Estimated by a model fitted to DFT

Pnma Pt2Ge3(100) on I41/amd ThSiO4(110)
functional: ML-predicted r²SCAN+rVV10
remark: this method failed a lab check: work of separation
ideal work of separation (W_sep): 0.96 J/m²

Sb2Se3(100)/LaScO3(001) interface
functional: ML-predicted r²SCAN+rVV10
ideal work of separation (W_sep): 0.61 J/m²

Pnma Sr3GeO(100) on Fddd Sc2S3(001)
functional: ML-predicted r²SCAN+rVV10
ideal work of separation (W_sep): 1.47 J/m²

WSi2(110) (molybdenum disilicide structure)–Ni(001) interface
functional: ML-predicted r²SCAN+rVV10
remark: this method has passed no lab check, and failed one on pairs that react
separation work: 4.69 J/m²

YPtSb(100)/LiI(100) interface
functional: ML-predicted r²SCAN+rVV10
ideal work of separation (W_sep): 0.47 J/m²

Ni2B(101)/Cu2CdSiS4(110) interface
functional: ML-predicted r²SCAN+rVV10
remark: this method failed a lab check: work of separation
ideal work of separation (W_sep): 1.6 J/m²

Ta5Si3(110)/Ni3Si(110) interface
functional: ML-predicted r²SCAN+rVV10
ideal work of separation (W_sep): 5.47 J/m²

Pm-3m PdCu3(111) on I4/mmm Hf3Te2(001)
functional: ML-predicted r²SCAN+rVV10
ideal work of separation (W_sep): 1.04 J/m²

Zr2InN(0001)/Si(111) interface
functional: ML-predicted r²SCAN+rVV10
remark: this method failed a lab check: work of separation
ideal work of separation (W_sep): 3.62 J/m²

MoP(0001)/Re(10-10) interface
functional: ML-predicted r²SCAN+rVV10
ideal work of separation (W_sep): 5.75 J/m²

monoclinic MoO2(100)/cubic GeTe(100) interface
functional: ML-predicted r²SCAN+rVV10
remark: this method failed a lab check: work of separation
ideal work of separation (W_sep): 0.58 J/m²

Mg2Si(111)/cubic GaN(110) interface
functional: ML-predicted r²SCAN+rVV10
ideal work of separation (W_sep): 1.27 J/m²

P63/mcm Zr5Si3(10-10) on I4/mcm Mo5Ge3(110)
functional: ML-predicted r²SCAN+rVV10
ideal work of separation (W_sep): 3.85 J/m²

V3B2(201)/CaIn2P2(10-10) interface
functional: ML-predicted r²SCAN+rVV10
remark: this method failed a lab check: work of separation
ideal work of separation (W_sep): 1.75 J/m²

Cmcm Pd3Te2(110) on P63/mmc RhTe(10-11)
functional: ML-predicted r²SCAN+rVV10
ideal work of separation (W_sep): 1.74 J/m²

PtSe2(0001)/TiH2(101) interface
functional: ML-predicted r²SCAN+rVV10
ideal work of separation (W_sep): 0.84 J/m²

WSi2(110)/hexagonal La(0001) interface
functional: ML-predicted r²SCAN+rVV10
ideal work of separation (W_sep): 3.08 J/m²

AlB2-type YSi2(10-10)/KYS2(0001) interface
functional: ML-predicted r²SCAN+rVV10
remark: this method failed a lab check: work of separation
ideal work of separation (W_sep): 0.28 J/m²

trigonal SiO2(10-11)/SrTe(100) interface
functional: ML-predicted r²SCAN+rVV10
ideal work of separation (W_sep): 1.42 J/m²

AlF3(01-12)/MgSb2O6(101) interface
functional: ML-predicted r²SCAN+rVV10
ideal work of separation (W_sep): 1.68 J/m²

W(110) on SrF2(111) (fluorite structure)
functional: ML-predicted r²SCAN+rVV10
remark: this method failed a lab check: a work of adhesion's change between two substrates
separation work: 0.62 J/m²

LaH2(110)/SrSn(010) interface
functional: ML-predicted r²SCAN+rVV10
ideal work of separation (W_sep): 0.7 J/m²

Pd2Si(10-10)/TbVO4(100) interface
functional: ML-predicted r²SCAN+rVV10
remark: this method failed a lab check: work of separation
ideal work of separation (W_sep): 1.18 J/m²

PdCoO2(0001)/Ti3Ge(101) interface
functional: ML-predicted r²SCAN+rVV10
ideal work of separation (W_sep): 5.48 J/m²

P63/mmc WSe2(0001) on Fm-3m NaCl(110)
functional: ML-predicted r²SCAN+rVV10
ideal work of separation (W_sep): 0.24 J/m²

P63/mmc Cd(10-11) on I-42d CuAlTe2(110)
functional: ML-predicted r²SCAN+rVV10
remark: this method failed a lab check: work of separation
ideal work of separation (W_sep): 0.89 J/m²

P63/mmc Ti3SiC2(0001) on I-42m Cu2CdSiTe4(103)
functional: ML-predicted r²SCAN+rVV10
remark: this method failed a lab check: work of separation
ideal work of separation (W_sep): 3.08 J/m²

Cu(110)/NiSi3P4(100) interface
functional: ML-predicted r²SCAN+rVV10
remark: this method failed a lab check: work of separation
ideal work of separation (W_sep): 2.24 J/m²

PdAs2(100)/Ni3P(100) interface
functional: ML-predicted r²SCAN+rVV10
ideal work of separation (W_sep): 2.48 J/m²

TbTe(100)/CoSn(10-10) interface
functional: ML-predicted r²SCAN+rVV10
ideal work of separation (W_sep): 1.72 J/m²

B-terminated ReB2(0001) (rhenium diboride structure)–TiN(001) interface
functional: ML-predicted r²SCAN+rVV10
remark: this method has passed no lab check, and failed one on pairs that react
separation work: 1.91 J/m²

CrO2(110)/Cu(111) interface
functional: ML-predicted r²SCAN+rVV10
ideal work of separation (W_sep): 1.69 J/m²